{"compound": "Mo3Zn2Ga", "space_group": "P-3m1", "method": "ML-r2SCAN meta-GGA", "total solar absorptance of an opaque surface [%]": 41.6}
{"compound": "Nb3CrCu4", "space_group": "C2/c", "method": "ML-r2SCAN meta-GGA", "N(E_F) [per eV per atom]": 0.60}